ML-r²SCAN gives KCdZn2(BO3)2Br (P-31c, trigonal) (at 300 K) a median MFP of heat-carrying phonons of 11 nm. ML-r²SCAN predicts that Ra2InO3Cl (P4/nmm, tetragonal) (at 300 K) has a median MFP of heat-carrying phonons of 15 nm. ML-r²SCAN gives Sr2Ca(BO3)2 (C2/m, monoclinic) (at 300 K) a median MFP of heat-carrying phonons of 14 nm. ML-r²SCAN gives BaTiWO6 (P-31c) (at 300 K) a median MFP of heat-carrying phonons of 11 nm. ML-r²SCAN predicts that Mg2Sc2AlInS8 (C2/m, monoclinic) (at 300 K) has a median MFP of heat-carrying phonons of 93 nm. ML-r2SCAN+rVV10 gives Tl2CdGeSe4 (P312, trigonal) (at 300 K) a median MFP of heat-carrying phonons of 3.5 nm. ML-r²SCAN gives dicalcium silicate (Ca2SiO4) (C2, monoclinic) (at 300 K) a median MFP of heat-carrying phonons of 14 nm. ML-r2SCAN+rVV10 gives Ba3GaS4Cl (P3_112, trigonal) (at 300 K) a median MFP of heat-carrying phonons of 21 nm. ML-r²SCAN predicts that BaTh3O4F6 (Fm-3m, cubic) (at 300 K) has a median MFP of heat-carrying phonons of 32 nm. ML-r²SCAN gives TlCuSr2O4 (P-6m2) (at 300 K) a median MFP of heat-carrying phonons of 45 nm. ML-r²SCAN gives La3(BO3)Se3 (P-1, triclinic) (at 300 K) a median MFP of heat-carrying phonons of 24 nm. ML-r²SCAN gives CaMg(NO4)F (C2/c, monoclinic) (at 300 K) a median MFP of heat-carrying phonons of 2.1 nm. ML-r2SCAN+rVV10 predicts that K2InP2S7 (C2/m, monoclinic) (at 300 K) has a median MFP of heat-carrying phonons of 9 nm. ML-r2SCAN+U gives RbVOF3 (Pbam, orthorhombic) (at 300 K) a median MFP of heat-carrying phonons of 2.1 nm. ML-r²SCAN predicts that CuGa2AsF2 (Pmn2_1, orthorhombic) (at 300 K) has a median MFP of heat-carrying phonons of 9 nm. ML-r2SCAN+rVV10 predicts that MnGa2Se3S (P1, triclinic) (at 300 K) has a median MFP of heat-carrying phonons of 101 nm. ML-r2SCAN+U gives Mg4Zn6Sb10O35 (Pca2_1, orthorhombic) (at 300 K) a median MFP of heat-carrying phonons of 67 nm. ML-r²SCAN predicts that FeGeON (Pca2_1, orthorhombic) (at 300 K) has a median MFP of heat-carrying phonons of 85 nm. ML-r²SCAN predicts that Lu6IrO12 (R-3, rhombohedral) (at 300 K) has a median MFP of heat-carrying phonons of 52 nm. ML-r2SCAN+U predicts that InV2O6 (P-1) (at 300 K) has a median MFP of heat-carrying phonons of 30 nm. ML-r2SCAN+rVV10 gives Cs3Ho2I9 (R-3c, rhombohedral) (at 300 K) a median MFP of heat-carrying phonons of 6 nm. ML-r2SCAN+rVV10 gives Rb2Gd6N2Te7 (C2/m, monoclinic) (at 300 K) a median MFP of heat-carrying phonons of 13 nm. ML-r2SCAN+rVV10 predicts that SrCa3Pb4Se4S4 (P4/mmm) (at 300 K) has a median MFP of heat-carrying phonons of 8 nm. ML-r²SCAN gives Si3H14C13 (P-3m1, trigonal) (at 300 K) a median MFP of heat-carrying phonons of 29 nm. ML-r²SCAN predicts that Sr2MnHfS5 (Cmc2_1, orthorhombic) (at 300 K) has a median MFP of heat-carrying phonons of 15 nm. ML-r²SCAN gives BaNbF7 (Pa-3) (at 300 K) a median MFP of heat-carrying phonons of 6 nm. ML-r²SCAN predicts that Sm2SiO4(CN2) (P2_1/c, monoclinic) (at 300 K) has a median MFP of heat-carrying phonons of 15 nm. ML-r²SCAN gives La2CuSbS5 (Cmc21) (at 300 K) a median MFP of heat-carrying phonons of 11 nm. ML-r²SCAN predicts that CaAsIn (Pm, monoclinic) (at 300 K) has a median MFP of heat-carrying phonons of 18 nm. ML-r²SCAN gives NaYO2 (C2/c) (at 300 K) a median MFP of heat-carrying phonons of 39 nm. ML-r2SCAN+rVV10 gives Cs3Ag3P2 (Cmce, orthorhombic) (at 300 K) a median MFP of heat-carrying phonons of 10 nm. ML-r²SCAN predicts that Ga2GeO5 (P-1, triclinic) (at 300 K) has a median MFP of heat-carrying phonons of 65 nm.